These calculated values have been blurred a little, so none is exact

approximate HSE06 hybrid DFT gives the H–Mg complex (H_{i}–Mg_{Hf}) in ferroelectric orthorhombic hafnium oxide (remark: the host may rearrange around Mg_Hf(0)) a pairing energy (energy released on pairing) for neutral pair from neutral constituents of 5.21 eV.